Predictions of a model fitted to DFT (not first-principles results):

When the Mg_In defect in InBiSe3 [No. 160] is calculated with ML-HSE06 (remark: further charges may be stable), the acceptor ionization energy (0/−) is 0.00 eV.

When the Li_Ga defect in Ga2TeS2 [No. 109] is calculated with ML-HSE06 (remark: further charges may be stable), the acceptor ionization energy (0/−) is 0.76 eV.

When the Li_Sr defect in Au2SrS2 [No. 141] is calculated with ML-HSE06 (remark: further charges may be stable), the acceptor ionization energy (0/−) is 0.01 eV.

When the Li_Sr defect in SrBi6O20P4 [No. 2] is calculated with ML-DD-RSH-CAM (remark: further charges may be stable), the acceptor ionization energy (0/−) is 1.30 eV.

We ran ML-r²SCAN+rVV10 with HSE06 band edges on the F_Se defect in CaSe (calcium selenide) [No. 225] (remark: further charges may be stable) and found that its acceptor ionization energy (0/−) is 3.11 eV.

When the Li_Ca defect in grossite (CA2) is calculated with ML-DD-RSH-CAM (remark: further charges may be stable), the acceptor ionization energy (0/−) is 2.43 eV.

When the N_i defect in Hf2N2Se [No. 164] is calculated with ML-HSE06 (remark: further charges may be stable), the acceptor ionization energy (0/−) is 0.29 eV.

We ran ML-r²SCAN with HSE06 band edges on the Tb_Mg defect in MgSiP2 (magnesium silicon phosphide) [No. 33] (remark: further charges may be stable; 4f levels left out) and found that its acceptor ionization energy (0/−) is 2.43 eV.

We ran ML-r²SCAN with HSE06 band edges on the Mo_Nb defect in NbCuS3 [No. 62] (remark: further charges may be stable) and found that its acceptor ionization energy (0/−) is 0.86 eV.

When the F_i defect in RbZnF3 (rubidium zinc fluoride) [No. 221] is calculated with ML-HSE06 (remark: further charges may be stable), the acceptor ionization energy (0/−) is 1.76 eV.

When the V_H defect in C10H6N2O4 [No. 2] is calculated with ML-HSE06 (remark: further charges may be stable), the acceptor ionization energy (0/−) is 2.62 eV.

We ran ML-r²SCAN with HSE06 band edges on Al on Na's site in NaMg3H10IrRu [P-1] (remark: further charges may be stable) and found that its acceptor ionization energy (0/−) is 3.00 eV.

We ran ML-r²SCAN with HSE06 band edges on the Br_O defect in PtZnBa3O6 [No. 167] (remark: further charges may be stable) and found that its acceptor ionization energy (0/−) is 2.57 eV.

We ran ML-r²SCAN with HSE06 band edges on As on Se's site in BeSe [F-43m] (remark: further charges may be stable) and found that its acceptor ionization energy (0/−) is 1.18 eV.

We ran ML-HSE06 on the Mg_Sc defect in Sc2BaTe4 [No. 62] (remark: further charges may be stable) and found that its acceptor ionization energy (0/−) is 0.01 eV.

We ran ML-r²SCAN with HSE06 band edges on the C_O defect in cubic hafnium tungstate (remark: further charges may be stable) and found that its acceptor ionization energy (0/−) is 3.49 eV.

We ran ML-r²SCAN+rVV10 with HSE06 band edges on the C_Te defect in AlZnSbTe [No. 160] (remark: further charges may be stable) and found that its acceptor ionization energy (0/−) is 0.12 eV.

When the C_As defect in K3BAs2 [No. 136] is calculated with ML-DD-RSH-CAM (remark: further charges may be stable), the acceptor ionization energy (0/−) is 1.81 eV.

We ran ML-DD-RSH-CAM on the O_S defect in Al2InBiS6 [No. 15] (remark: further charges may be stable) and found that its acceptor ionization energy (0/−) is 2.55 eV.

When Nb vacancy in LiNb6Cl19 [Pmma] is calculated with ML-r²SCAN+rVV10 with HSE06 band edges (remark: further charges may be stable), the acceptor ionization energy (0/−) is 0.72 eV.

We ran ML-HSE06 on the C_As defect in As2S3 (arsenic(III) sulfide) [No. 14] (remark: further charges may be stable) and found that its acceptor ionization energy (0/−) is 1.05 eV.

We ran ML-HSE06 on the P_S defect in SrS3 (strontium trisulfide) [No. 41] (remark: further charges may be stable) and found that its acceptor ionization energy (0/−) is 0.96 eV.

When S vacancy in Na8Pd4TeS7 [Cm] is calculated with ML-r²SCAN+rVV10 with HSE06 band edges (remark: further charges may be stable), the acceptor ionization energy (0/−) is 1.62 eV.